monoclinic BiCa2F (No. 14), point defect H_i, in the growth that favours it most
functional: ML-r²SCAN+rVV10 with HSE06 band edges
remark: further charges may be stable
defect formation energy at mid-gap: 0.97 eV

tetragonal Al2MgN4Si (No. 121), point defect Cu_Mg, in the growth that favours it most
functional: ML-r²SCAN with HSE06 band edges
remark: further charges may be stable
defect formation energy at mid-gap: 1.63 eV

triclinic HfO8Ti3 (No. 2), point defect Cr_Hf, in the growth that favours it most
functional: ML-r²SCAN with HSE06 band edges
remark: further charges may be stable
defect formation energy at mid-gap: 1.05 eV

tetragonal CdKSb (No. 129), point defect Ge_Sb, in the growth that favours it most
functional: ML-r²SCAN+rVV10 with HSE06 band edges
remark: further charges may be stable
defect formation energy at mid-gap: 0.57 eV

rhombohedral CsPd2S3 (No. 166), point defect Zn_i
functional: an ML model of the study of a defect (r²SCAN+rVV10, against HSE06's band edges)
remark: further charges may be stable
defect formation energy E_f (EF at midgap, most favorable chemical potentials): 1.83 eV

Te2Se (P63mc), F on Se's site, in the growth that favours it most
functional: ML-r²SCAN+rVV10 with HSE06 band edges
remark: further charges may be stable
defect formation energy at mid-gap: 0.48 eV

Hf3TiO8 (P-1), Cl on O's site
functional: an ML model of the study of a defect (r²SCAN, against HSE06's band edges)
remark: further charges may be stable
defect formation energy E_f (EF at midgap, most favorable chemical potentials): 1.17 eV

hexagonal CuEr3S7Si (No. 173), point defect F_i
functional: an ML model of the study of a defect (r²SCAN+rVV10, against HSE06's band edges)
remark: further charges may be stable
defect formation energy E_f (EF at midgap, most favorable chemical potentials): 1.71 eV

monoclinic BiGaRh2S6 (No. 11), point defect Ca_Ga, in the growth that favours it most
functional: ML-r²SCAN+rVV10 with HSE06 band edges
remark: further charges may be stable
defect formation energy at mid-gap: 1.74 eV

BaSr2CaC4O12 (P43212), Sr on Ca's site, in the growth that favours it most
functional: ML-r²SCAN with HSE06 band edges
remark: further charges may be stable
defect formation energy at mid-gap: 0.08 eV

hexagonal tricalcium silicate (Ca3SiO5) (No. 186), point defect H_i
functional: an ML model of the study of a defect (r²SCAN, against HSE06's band edges)
remark: further charges may be stable
defect formation energy E_f (EF at midgap, most favorable chemical potentials): 0.83 eV

Ge2P2Se6 (R-3), interstitial H
functional: an ML model of the study of a defect (r²SCAN+rVV10, against HSE06's band edges)
remark: further charges may be stable
defect formation energy E_f (EF at midgap, most favorable chemical potentials): 1.08 eV